formula & space group & theory & remark & highest zone-center phonon frequency [cm⁻¹] \\
\hline
Sr6BiFe(LaO3)6 & R-3 & ML-r2SCAN+U & without LO-TO splitting & 576 \\
Li15In10Te13Pd & Pmmm & ML-r2SCAN meta-GGA & without LO-TO splitting & 380 \\